non-crystalline Y0.53Si0.4Ti0.07OxNy (N/(N+O) = 0.1) by an ML model of a learned potential => density 4.11 g/cm³
hexagonal Tl4Ga3AlTe8 (#194) by ML-hybrid DFT (HSE06) => estimated band gap 0.81 eV
tetragonal LaYTi10Fe4Co4 (#83) by ML-DFT (r2SCAN) => bulk modulus 104 GPa
Ho2Ru2O7 (Fd-3m) by ML-PBEsol+U (remark: without LO-TO splitting) => highest zone-center phonon frequency 711 cm-1
hexagonal ThFe2Al9 (#191) by ML-DFT (r2SCAN) => bulk modulus 102 GPa
SrLi2MgP2F16 (Pnma) by ML-DFT (r2SCAN) => electronic permittivity by r2SCAN 1.93
triclinic C18H14Cl2OGe (#2) by ML-r2SCAN+rVV10 => hole mass 9.7 m_e
tetragonal AuHg2AlPo4 (#121) by ML-hybrid DFT (HSE06) => estimated band gap 0.00 eV